Output of a DFT surrogate for possibly hypothetical materials (not calculations):

In0.5Ga0.5P/Al0.875Ga0.125As heterojunction, coherently strained to (001)-oriented GaAs | ML-HSE06 + spin-orbit coupling (remark: this method failed a lab check) | conduction band offset Ec(Al0.875Ga0.125As) − Ec(In0.5Ga0.5P) 0.02 eV
Ge/In0.5Al0.5As0.0625P0.9375 heterojunction, coherently strained to (001)-oriented In0.375Ga0.625As | ML-HSE06 + spin-orbit coupling (remark: this method failed a lab check) | conduction band offset Ec(In0.5Al0.5As0.0625P0.9375) − Ec(Ge) 0.35 eV
Si0.9375Ge0.0625/Ge on Si(001) | ML-HSE06 + spin-orbit coupling (remark: this method failed a lab check) | conduction band offset Ec(Ge) − Ec(Si0.9375Ge0.0625) 0.38 eV
In0.25Al0.75As0.625P0.375/In0.125Al0.0625Ga0.8125As0.375P0.625 heterojunction, coherently strained to (110)-oriented GaAs | ML-HSE06 + spin-orbit coupling (remark: this method failed a lab check) | conduction band offset Ec(In0.125Al0.0625Ga0.8125As0.375P0.625) − Ec(In0.25Al0.75As0.625P0.375) 0.09 eV